Machine-learned estimates follow: all values approximate what the named method would give, and none is a calculation or measurement. Some random noise has been added.

The work of separation for the Ag(111)/baddeleyite-type HfO2(001) interface after the addition of 0.95 ML of H (remark: this method failed a lab check: a work of adhesion's change between two substrates), according to estimated r2SCAN+rVV10, is about 0.75 J/m².
We report the estimated r2SCAN+rVV10 work of separation after relaxation for Rh(111) in contact with SiO2(111) (α-cristobalite structure) across an interface containing a sheet density of 8.6e14 B atoms per cm² (remark: this method failed a lab check: a work of adhesion's change between two substrates) as about 1.5 J/m².
Estimated r2SCAN puts the relaxed interfacial work of separation for the Ru(0001)/OsO2(110) (rutile structure) junction incorporating H at 0.40 monolayer coverage (remark: not checked against measurements) at 0.9 J/m2.
For Ir(111) deposited over 3.1 atoms/nm² of S on KCl(001) (rock salt structure) (remark: this method failed a lab check: a work of adhesion's change between two substrates), the estimated r2SCAN+rVV10 relaxed work of separation (cost per unit area of detaching the film, with the impurity on the more favourable face) is 0.4 J/m2.
Modelling the interface between In(101) and LiNbO3(11-20) (lithium niobate structure) containing a sheet density of 8.6e14 S atoms per cm² (remark: this method failed a lab check: a work of adhesion's change between two substrates) with estimated r2SCAN+rVV10, one finds that the relaxed work of separation is 0.6 J/m2.
Our estimated r2SCAN+rVV10 estimate of the work of separation (relaxed separated slabs minus the joined interface, per unit area, with the impurity on its preferred side) for the Rh(001)-on-PdCoO2(01-12) (delafossite structure) interface carrying O at a coverage of 3/4 ML (remark: this method has passed no lab check, and failed one on pairs that react) is about 1.6 J/m2.
System: the K(110)/wurtzite-type GaN(10-10) boundary decorated with Zr at an areal density of 5.7 nm^-2 (remark: not checked against measurements); functional: estimated r2SCAN; film-substrate work of separation (including relaxation, with the impurity remaining on the surface where it is more stable): 0.7 J/m2.
For reference, the estimated r2SCAN relaxed film-substrate work of separation for Sb(0001) on FeB-type TiSi(210) with 0.89 ML of H where the two meet (remark: not checked against measurements) is 0.7 J/m2.
The relaxed interfacial work of separation that estimated r2SCAN+rVV10 assigns to the Mo(110)/Ti-ended tetragonal perovskite-type PbTiO3(100) junction incorporating 9.2 C atoms per square nanometre (remark: this method failed a lab check: a work of adhesion's change between two substrates) is 0.82 J/m².
